# Predictions of a model fitted to DFT for possibly hypothetical materials

[ML-r2SCAN] Cu3Pd3Rh2 (Pmmm): hyperbolic window width = 0.000 eV
[ML-HSE06 + spin-orbit coupling] In0.875Al0.125As/In0.4375Al0.5Ga0.0625As on InAs(001): estimated energy gap of In0.4375Al0.5Ga0.0625As = 0.95 eV
[ML-r2SCAN + spin-orbit coupling] AlO8S2Tl (P-3m1): energy separation of the spin-split valence bands = 0.00 meV
[ML-r2SCAN] C2GeMnTi4 (P-6m2): K = 150 GPa
[ML-r2SCAN+rVV10] In12La2Mg5 (R-3m): net magnetic moment μ = 0.000 μB/atom
[ML-r2SCAN+rVV10] cubic CdTe(110) on a rhombohedral LaAlO3(10-14) substrate: interface dipole potential = 0.30 eV
[ML-r2SCAN] F3Ta (Pm-3m): σ_abs/V for a small spherical nanoparticle in water at λ = 700–1350 nm = 5.60 μm²/μm³
[ML-r2SCAN] InOs6Rh3V2 (P3m1): largest local spin moment inside an integration sphere = 0.44 Bohr magnetons
[ML-r2SCAN] Al7BFe7Ru7W10 (Pm): specific heat cv at 298 K = 0.225 J/(g K)
[ML-HSE06] Ba2LaSiN3F2 (P1): double refraction = 0.136
[ML-r2SCAN] ZnIr2Fe2 (P21/m): reflectivity (450 nm) = 57.1 %
[ML-r2SCAN] C15Co5Y12 (P-62m): largest local spin moment inside an integration sphere = 1.11 Bohr magnetons
[ML-r2SCAN] IrNi4Zn (Cmmm): spin polarization at EF = -49 %
[ML-r2SCAN+rVV10] antifluorite K2S: stiffness matrix element C11 = 43 GPa
[ML-r2SCAN] LaMg14ScIn3Ni9 (C2/m): ρλ product along the best axis = 15.5 ×10⁻¹⁶ Ω m²
[ML-r2SCAN] Ca2MgSe3 (P-3m1), at a temperature of 300 K: κph ∥ c = 5.6 W/mK